Machine-learning estimates, not calculations

- Fm-3m BaO(100) on R-3 CaMgC2O6(21-34): ML-estimated r2SCAN+rVV10 work of separation 0.44 J/m²
- SnS$_2$(0001)/AlN(0001)B interface: ML-estimated r2SCAN+rVV10 work of separation 0.81 J/m²
- RuAl(100)/Ti$_3$AlN(110) interface: ML-estimated r2SCAN+rVV10 work of separation 6.89 J/m²
- CuTe(001)/BaCO$_3$(100) interface: ML-estimated r2SCAN+rVV10 (remark: this method failed a lab check: work of separation) work of separation 0.26 J/m²
- P63/mmc Tm(0001) on Pm-3m RuAl(111): ML-estimated r2SCAN+rVV10 work of separation 4.55 J/m²
- Hf(10$\bar{1}$1)/CoPt(101) interface: ML-estimated r2SCAN+rVV10 work of separation 4.78 J/m²
- Ba$_2$ZnN$_2$(101)/KLaTe$_2$(0001) interface: ML-estimated r2SCAN+rVV10 work of separation 0.74 J/m²
- Tc(10$\bar{1}$0)/MgB$_4$(101) interface: ML-estimated r2SCAN+rVV10 (remark: this method failed a lab check: work of separation) work of separation 3.21 J/m²